# Neural-network predictions for materials that may not exist (not simulated directly)

Calculations on amorphous As46Sb8Se46 with ML-r2SCAN+D3 (remark: a learned potential made the glass) yield a per-atom formation energy of 0.00 eV atom⁻¹.
Calculations on amorphous Si-Ti-O (cation ratio Si:Ti = 54:46) with ML-r2SCAN meta-GGA (remark: a learned potential made the glass) yield a per-atom formation energy of -2.94 eV atom⁻¹.
Calculations on amorphous LaSiAlON (19.2 at.% La, 17.7 at.% Si, 2.4 at.% Al, 46.8 at.% O and 14 at.% N) with ML-r2SCAN meta-GGA (remark: a learned potential made the glass) yield a per-atom formation energy of -2.91 eV atom⁻¹.
Calculations on amorphous Ge-S-As-Se (34 at.% S, 15 at.% As and 14 at.% Se, balance Ge) with ML-r2SCAN+D3 (remark: a learned potential made the glass) yield a per-atom formation energy of -0.13 eV atom⁻¹.
With ML-r2SCAN meta-GGA, we obtain for amorphous Si54Al41Y5 oxide (remark: a learned potential made the glass) a per-atom formation energy of -3.03 eV atom⁻¹.
With ML-r2SCAN meta-GGA, we obtain for amorphous SiTiON (31.2 at.% Si, 3.5 at.% Ti, 57.5 at.% O and 7.8 at.% N) (remark: a learned potential made the glass) a per-atom formation energy of -2.66 eV atom⁻¹.
With ML-r2SCAN+D3, we obtain for amorphous As-Te-Sb-Se (28 at.% Te, 18 at.% Sb and 8 at.% Se, balance As) (remark: a learned potential made the glass) a per-atom formation energy of 0.07 eV atom⁻¹.
With ML-r2SCAN+D3, we obtain for amorphous Ge24Si18S58 (remark: a learned potential made the glass) a per-atom formation energy of -0.41 eV atom⁻¹.
Calculations on amorphous SiAlON (34.1 at.% Si, 2.2 at.% Al, 48.5 at.% O and 15.3 at.% N) with ML-r2SCAN meta-GGA (remark: a learned potential made the glass) yield a per-atom formation energy of -2.38 eV atom⁻¹.
With ML-r2SCAN+D3, we obtain for amorphous Ge-Ga-Sb (33 at.% Ga and 30 at.% Sb, balance Ge) (remark: a learned potential made the glass) a per-atom formation energy of -0.17 eV atom⁻¹.
Calculations on amorphous As-S (26 at.% S, balance As) with ML-r2SCAN+D3 (remark: a learned potential made the glass) yield a per-atom formation energy of 0.04 eV atom⁻¹.
With ML-r2SCAN+D3, we obtain for amorphous As-Se-Sb-Te (21 at.% Se, 17 at.% Sb and 7 at.% Te, balance As) (remark: a learned potential made the glass) a per-atom formation energy of 0.04 eV atom⁻¹.
Calculations on amorphous Si91Ta9 oxynitride with 36% N with ML-r2SCAN meta-GGA (remark: a learned potential made the glass) yield a per-atom formation energy of -2.12 eV atom⁻¹.
Calculations on amorphous Se-Si (6 at.% Si, balance Se) with ML-r2SCAN+D3 (remark: a learned potential made the glass) yield a per-atom formation energy of 0.01 eV atom⁻¹.
With ML-r2SCAN meta-GGA, we obtain for amorphous Sb51La36Ta13 oxynitride with 6% N (remark: a learned potential made the glass) a per-atom formation energy of -2.48 eV atom⁻¹.
Calculations on amorphous silicon scandium oxide (Si₀.₈₈Sc₀.₁₂O₁.₉₄) with ML-r2SCAN meta-GGA (remark: a learned potential made the glass) yield a per-atom formation energy of -2.99 eV atom⁻¹.
With ML-r2SCAN+D3, we obtain for amorphous As9Ge12Si79 (remark: a learned potential made the glass) a per-atom formation energy of -0.43 eV atom⁻¹.
Calculations on amorphous SiLaON (25.4 at.% Si, 12 at.% La, 50.1 at.% O and 12.5 at.% N) with ML-r2SCAN meta-GGA (remark: a learned potential made the glass) yield a per-atom formation energy of -2.78 eV atom⁻¹.
Calculations on amorphous germanium strontium oxide (Ge₀.₇₆Sr₀.₂₄O₁.₇₆) with ML-r2SCAN meta-GGA (remark: a learned potential made the glass) yield a per-atom formation energy of -2.33 eV atom⁻¹.
With ML-r2SCAN meta-GGA, we obtain for amorphous silicon aluminum lanthanum oxide (Al/(Si+Al+La) = 0.32, La/(Si+Al+La) = 0.08) (remark: a learned potential made the glass) a per-atom formation energy of -3.04 eV atom⁻¹.
Calculations on amorphous Te-As-Si (23 at.% As and 20 at.% Si, balance Te) with ML-r2SCAN+D3 (remark: a learned potential made the glass) yield a per-atom formation energy of 0.06 eV atom⁻¹.
With ML-r2SCAN+D3, we obtain for amorphous Te-As-Sb (36 at.% As and 9 at.% Sb, balance Te) (remark: a learned potential made the glass) a per-atom formation energy of 0.10 eV atom⁻¹.
With ML-r2SCAN+D3, we obtain for amorphous S-Ge-Si-Sb (23 at.% Ge, 22 at.% Si and 3 at.% Sb, balance S) (remark: a learned potential made the glass) a per-atom formation energy of -0.35 eV atom⁻¹.
With ML-r2SCAN+D3, we obtain for amorphous Ga42Sb15Si6S34Te3 (remark: a learned potential made the glass) a per-atom formation energy of -0.41 eV atom⁻¹.